Surrogate-model predictions for known or invented materials (not simulated directly)

ML-HSE06 gives Te3Se7 glass (remark: a learned potential made the glass) an estimated gap without tail states of 1.58 eV. ML-r2SCAN gives orthorhombic Sc3Ru4Sb4 (Immm, orthorhombic) a formation energy of -0.54 eV per atom. ML-HSE06 gives a Si-on-As substitution (SiAs) in orthorhombic HgAs2 (Pna21, orthorhombic) (remark: further charges may be stable) a transition level above valence band (0/-1) of 0.06 eV. ML-r²SCAN+U predicts that triclinic cobalt(III) sulfate (P-1, triclinic) has a mean electron effective mass of 25.0 electron masses. ML-HSE06 predicts that CaAc2ZnTi2O9 (P21/c) has an electronic permittivity of 4.70. ML-r²SCAN+rVV10 predicts that the trigonal magnesium chloride (20-21) surface (P-3m1, trigonal) (from the bulk band edges) has an ionization potential of 8.63 eV. ML-r²SCAN+rVV10 predicts that bilayer MoCoTeO6 (remark: this method failed a lab check) has a work of separation of 0.543 J/m². ML-r²SCAN+rVV10 predicts that orthorhombic Y3TaO7(010) deposited on cubic carbon(100) (remark: this method failed a lab check) has a work of separation of 1.71 J/m². ML-r²SCAN+rVV10 predicts that AlNb3N4 (Pm-3m) has an estimated band gap of 0.00 eV. ML-HSE06 predicts that an Al-on-Si substitution (AlSi) in cubic ruthenium monosilicide (P213, cubic) (remark: further charges may be stable) has a transition level above valence band (0/-1) of 0.01 eV. ML-r²SCAN with HSE06 band edges gives the MgEr/SiGe(001) interface (remark: this method failed a lab check; 4f levels left out) an electron barrier of 0.29 eV. ML-r²SCAN+rVV10 predicts that monoclinic CsTlZnCl4 (P21/m, monoclinic) has a mean electron effective mass of 0.87 electron masses. ML-r²SCAN+rVV10 gives stillwellite-type lanthanum borogermanate (P31, trigonal) an estimated band gap of 4.87 eV. ML-r²SCAN+rVV10 gives orthorhombic Sr3TaF11 (Cmce, orthorhombic) a shear modulus of 34.9 GPa. ML-r2SCAN gives Tl3NbO4 (P63) a static dielectric constant of 12.1. ML-r²SCAN with hybrid band edges gives the indium phosphide–a-Ga2Mg2O5 interface (remark: a learned potential made the glass; this method failed a lab check) an electron barrier of 1.21 eV.